A fitted model's guesses for known or invented materials.

With ML-HSE06+SOC, we obtain for the GaP1−xSbx (x = 0.625)–In0.5625Al0.3125Ga0.125P heterointerface grown on InP(110) (remark: this method failed a lab check) a conduction band discontinuity ΔEc (positive if higher in In0.5625Al0.3125Ga0.125P) of -0.13 eV.
Calculations on the InxGa1−xSb (x = 0.0625)–AlxGa1−xSb (x = 0.75) heterointerface grown on GaSb(110) with ML-HSE06+SOC (remark: this method failed a lab check) yield a conduction band discontinuity ΔEc (positive if higher in Al0.75Ga0.25Sb) of 0.48 eV.